# Output of a DFT surrogate (not calculations)

ML-DFT-HSE06 gives the (111) surface of Ba2YBiO6 (space group Fm-3m, #225) (from the bulk band edges) an ionization energy of 4.73 eV.

ML-DFT-r2SCAN gives amorphous Si80Al7Mg7Ti6 oxide (remark: a learned potential made the glass) a formation energy of -2.94 eV/atom.

ML-r2SCAN+U predicts that Cu and Ni on each other's sites in Cu3NiS(PS4)2 (space group P21/c) (charge: 0) has an energy to exchange two nearby atoms of 0.29 eV.

an ML model of the study of a defect (r2SCAN+rVV10, against HSE06's band edges) gives a Sb dopant on a Te site in ordered Hg0.25Zn0.75Te (space group Pmn21, #31) (remark: further charges may be stable) a defect's formation energy in mid-gap, under the growth that favours it of 0.61 eV.

ML-DFT-r2SCAN gives amorphous HfO2 with a Cd3Ga overlayer (remark: a learned potential made the glass) a unrelaxed work of separation of 0.62 J/m².

ML-DFT-HSE06 predicts that MgSnP2 (space group P-4m2, #115) has an electronic permittivity of 7.97.

an ML model of the study of adsorption in HSE06 (starting from r2SCAN+rVV10's structures) gives the (110) surface of CuNiSe2 (space group I-42d, #122) an adsorption energy of CO by HSE06 of -0.69 eV.

ML-DFT-PBEsol gives the (0001) surface of Ga2O3 (space group R-3c, #167) an ionization energy of 6.88 eV.

ML-r2SCAN+rVV10 with HSE06 band edges predicts that V3B4(110) on top of ScPdSb(110) (remark: this method failed a lab check) has an electron barrier of 0.38 eV.

ML-r2SCAN+rVV10 gives P24H12I4N2 (space group P-1) a hole mass of 2.14 m_e.

ML-DFT-r2SCAN predicts that BeSnSiO5 (space group P21/m, #11) (remark: without LO-TO splitting) has a highest zone-center phonon of 1095 cm⁻¹.

ML-DFT-r2SCAN gives the (10-10) surface of SmCo4Al (space group P-6m2, #187) a surface energy of 1.78 J/m².

ML-DFT-PBEsol predicts that the (001) surface of Zr4TaN4 (space group I4/m, #87) has a work function of 2.92 eV.

ML-PBEsol + spin-orbit coupling gives Sr2Pb3 (space group P4/mbm, #127) a phonon-limited resistivity at 300 K of 69 μΩ cm.

ML-r2SCAN+rVV10 gives melt-quenched amorphous Y0.58Hf0.27Zr0.15O1.71 (remark: a learned potential made the glass) a Young's modulus of 126 GPa.

ML-DFT-r2SCAN gives MgTa6O16 (space group Pm) an electronic permittivity of 4.93.